The (21-30) facet of hexagonal Y10Sn3Sb3 (yttrium tin antimonide) [P-62m] was studied in ML-DFT-r2SCAN, where its surface formation energy equals 1.09 J m⁻².
Within ML-r²SCAN+rVV10, the (0001) facet of trigonal Ga2AlS4 (gallium aluminum sulfide) [P-3m1] is found to have a surface formation energy of 0.13 J m⁻².